Estimated by a model fitted to DFT

compound	symmetry	system	functional	result
ZnS	F-43m	Pt migration by the interstitial mechanism, zinc-blende, charge +2	ML-estimated r2SCAN	diffusion barrier 0.93 eV
Al2O3	R-3c	Ni_Al bound to a nearest-neighbour Al vacancy in charge state -2, corundum	surrogate r2SCAN	long-range migration barrier 2.51 eV
ZrO2	P21/c	S migration by the interstitial mechanism, monoclinic, charge 0	ML-predicted HSE06	long-range migration barrier 1.82 eV
YF3	Pnma	interstitially diffusing Ga [+3], orthorhombic	ML-predicted r2SCAN	migration energy 1.66 eV
SiC	F-43m	Li migration by the vacancy mechanism, 3C, on C's site, paired with a vacancy of C, charge -2	estimated HSE06	migration energy 4.5 eV
Si	-	interstitial Cr atoms carrying total charge 0, diamond-cubic	ML-estimated r2SCAN	migration barrier 0.96 eV
monoclinic HfO2	-	B in interstitial configuration with charge +1	surrogate r2SCAN	activation energy for migration 1.39 eV
SiGe	-	Cr(i) [+2], ordered zinc-blende	ML-r2SCAN	kinetic barrier to long-range diffusion 0.73 eV
zinc-blende ZnTe	-	Co on interstitial sites, q = +2	surrogate r2SCAN	rate-limiting migration barrier 0.46 eV
zinc-blende GaSb	-	vacancy-mediated Nb_Ga (V_Ga partner) with charge +1	estimated r2SCAN	hopping barrier for long-range diffusion 1.71 eV
rhombohedral YOF	-	interstitial Re in the +3 charge state	surrogate r2SCAN	migration barrier 1.96 eV
Ga2O3	C2/m	interstitial He diffusion, β-phase, charge 0	ML-HSE06	long-range migration barrier 0.55 eV
CdTe	F-43m	diffusing Cu interstitials carrying total charge +2, zinc-blende	ML-estimated HSE06	migration barrier 0.44 eV
zinc-blende ZnSe	-	Ta_int(+1)	ML-estimated r2SCAN	kinetic barrier to long-range diffusion 1.22 eV
bixbyite Y2O3	-	S_i in charge state +2	estimated HSE06	migration barrier 1.67 eV
GaP	-	Si(P) diffusing via V(P) in charge state -2, zinc-blende	ML-estimated HSE06	migration enthalpy 2.86 eV